Output of a DFT surrogate for real and hypothetical materials (not calculations).

With ML-r2SCAN+D4, we obtain for the (110) surface of Ag15Sn5Br4Cl6F30 (space group P4mm) a work function Φ of 6.6 eV. Calculations on the orthorhombic Ta₂Ge(100) surface (space group Fddd, No. 70) with ML-r2SCAN+rVV10 yield a work function Φ of 4.3 eV. Calculations on the (11-22) surface of Hf3In2Ga (space group P63/mmc) with ML-r2SCAN meta-GGA yield a work function Φ of 4.1 eV. Calculations on the (110) surface of LaMo2Ge2C (space group P4/mmm) with ML-r2SCAN+rVV10 yield a work function Φ of 3.7 eV. With ML-r2SCAN+D4, we obtain for the orthorhombic Rh₃N(103) surface (space group Immm, No. 71) a work function Φ of 5.0 eV. Calculations on the cubic Zr₂NiTe₄Rh₇(110) surface (space group Pm3̄m, No. 221) with ML-r2SCAN meta-GGA yield a work function Φ of 4.3 eV. Calculations on the orthorhombic PtCu₂I₃(010) surface (space group Imm2, No. 44) with ML-r2SCAN+rVV10 yield a work function Φ of 5.3 eV. With ML-r2SCAN+rVV10, we obtain for the monoclinic AuSbO(110) surface (space group C2/c, No. 15) a work function Φ of 4.7 eV. Calculations on the rhombohedral Co₇Ta₆(011̄8) surface (space group R3̄m, No. 166) with ML-r2SCAN+rVV10 yield a work function Φ of 4.4 eV. Calculations on the orthorhombic Zn₂CuY(001) surface (space group Cmcm, No. 63) with ML-r2SCAN meta-GGA yield a work function Φ of 4.0 eV. With ML-r2SCAN+rVV10, we obtain for the tetragonal AgMg₂(107) surface (space group I4/mmm, No. 139) a work function Φ of 3.9 eV. With ML-r2SCAN meta-GGA, we obtain for the (110) surface of Sc4Rh7Sb6 (space group Im-3m) a work function Φ of 4.0 eV. Calculations on the orthorhombic PtHf₂Ca(100) surface (space group Pnma, No. 62) with ML-r2SCAN meta-GGA yield a work function Φ of 2.9 eV. With ML-r2SCAN meta-GGA, we obtain for the tetragonal AlTh₄Ge(110) surface (space group I422, No. 97) a work function Φ of 3.1 eV. With ML-r2SCAN meta-GGA, we obtain for the (112) surface of Ta4MoIr5 (space group P4/mmm) a work function Φ of 4.4 eV. Calculations on the orthorhombic Ga₃Hf₂Sc(110) surface (space group Imm2, No. 44) with ML-r2SCAN meta-GGA yield a work function Φ of 4.2 eV.